Machine-learning estimates, not calculations

Crystal & Theory & Remark & Ideal work of separation (W$_{sep}$) [J/m^2] \\
\hline
P-31m Ta2N(10-10) on R3m GeTe(11-20) & ML-estimated r2SCAN+rVV10 & this method failed a lab check: work of separation & 2.36 \\
P4/mmm CoPt(101) on Cmcm SnSe(010) & ML-estimated r2SCAN+rVV10 & this method failed a lab check: work of separation & 1.42 \\